Task: estimate the ML model of a dielectric-dependent hybrid+SOC result for the junction between LaLuO$_{3}$ and LaY$_{0.75}$Sc$_{0.25}$O$_{3}$, (001) orientation, at the in-plane lattice constant of PbSnO$_{3}$ (remark: this method failed a lab check).
Answer: band offset CBM(second layer) − CBM(first layer) -0.20 eV

Task: estimate the ML-r2SCAN+rVV10 result for P42/mnm MoO2(001) on I-42d AgGaTe2(110) (remark: this method failed a lab check).
Answer: work of separation W$_{sep}$ 0.72 J/m^2